Machine-learning estimates, not calculations

With surrogate r2SCAN+rVV10, we obtain for Pm-3m TiRe(110) on Pnma SnS(100) (remark: this method failed a lab check: work of separation) an ideal work of separation of 2.87 J/m².

With surrogate r2SCAN+rVV10, we obtain for scheelite-type CaWO4(001) on a rhombohedral LaAlO3(10-14) substrate an ideal work of separation of 1.21 J/m².

Calculations on hexagonal close-packed Os(10-11) on an orthorhombic HfSi(210) substrate with surrogate r2SCAN+rVV10 yield an ideal work of separation of 5.26 J/m².

Calculations on orthorhombic HfSi2(010) on a t-ZrO2(001) substrate with surrogate r2SCAN+rVV10 (remark: this method failed a lab check: work of separation) yield an ideal work of separation of 2.51 J/m².

Calculations on cubic K2Pt(111) on a rhombohedral MgB9N(0001) substrate with surrogate r2SCAN+rVV10 yield an ideal work of separation of 1.48 J/m².

With surrogate r2SCAN+rVV10, we obtain for hexagonal LaZn5(10-10) on a CuAu-type NbIr(100) substrate an ideal work of separation of 3.71 J/m².

Calculations on Pnma BaCO3(001) on Pnnm OsAs2(010) with surrogate r2SCAN+rVV10 yield an ideal work of separation of 0.34 J/m².

With surrogate r2SCAN+rVV10, we obtain for monoclinic NbSb2(001) on an olivine-type BeAl2O4(100) substrate (remark: this method failed a lab check: work of separation) an ideal work of separation of 1.63 J/m².

Calculations on monoclinic TiO(20-1) on an orthorhombic YGe(010) substrate with surrogate r2SCAN+rVV10 yield an ideal work of separation of 2.36 J/m².

With surrogate r2SCAN+rVV10, we obtain for tetragonal NbRu(101) on an orthorhombic Ti3B4(001) substrate an ideal work of separation of 3.96 J/m².

Calculations on monoclinic BiVO4(010) on an anticotunnite Cs2S(100) substrate with surrogate r2SCAN+rVV10 yield an ideal work of separation of 0.54 J/m².

With surrogate r2SCAN+rVV10, we obtain for cubic ZrMo2(100) on a γ-Ni(100) substrate an ideal work of separation of 4.66 J/m².

With surrogate r2SCAN+rVV10, we obtain for cubic Co2MnSi(111) on a cubic ZrRu(111) substrate an ideal work of separation of 4.39 J/m².

Calculations on orthorhombic Pt2Ge3(100) on a rhombohedral NaYS2(0001) substrate with surrogate r2SCAN+rVV10 (remark: this method failed a lab check: work of separation) yield an ideal work of separation of 0.91 J/m².

Calculations on CaCu5-type ThIr5(10-10) on a cubic perovskite SrMnO3(110) substrate with surrogate r2SCAN+rVV10 (remark: this method failed a lab check: work of separation) yield an ideal work of separation of 2.8 J/m².

With surrogate r2SCAN+rVV10, we obtain for orthorhombic Ni3B(001) on a cementite-type Cr3C(010) substrate an ideal work of separation of 5.61 J/m².

With surrogate r2SCAN+rVV10, we obtain for R-3m NaN3(01-12) on Pnma BaI2(101) an ideal work of separation of 0.4 J/m².

Calculations on tetragonal CrO2(100) on a tetragonal MgF2(100) substrate with surrogate r2SCAN+rVV10 (remark: this method failed a lab check: work of separation) yield an ideal work of separation of 1.88 J/m².

Calculations on cubic YZn(110) on a L12 TmIn3(100) substrate with surrogate r2SCAN+rVV10 yield an ideal work of separation of 2.14 J/m².

Calculations on TaN(11-20) [P-62m] on a bcc Cs(100) substrate with surrogate r2SCAN+rVV10 yield an ideal work of separation of 1.06 J/m².

With surrogate r2SCAN+rVV10, we obtain for Fm-3m ZrN(100) on P-421m BaTe3(100) (remark: this method failed a lab check: work of separation) an ideal work of separation of 1.25 J/m².

With surrogate r2SCAN+rVV10, we obtain for Zn(0001) on NaTaO3(001) (orthorhombic perovskite structure) (remark: this method failed a lab check: a work of adhesion's change between two substrates) an ideal work of separation of 0.56 J/m².

With surrogate r2SCAN+rVV10, we obtain for fcc Cu(110) on an orthorhombic InI(010) substrate (remark: this method failed a lab check: work of separation) an ideal work of separation of 1.12 J/m².

With surrogate r2SCAN+rVV10, we obtain for monoclinic CoGe(100) on a tetragonal Cr5B3(101) substrate an ideal work of separation of 4.28 J/m².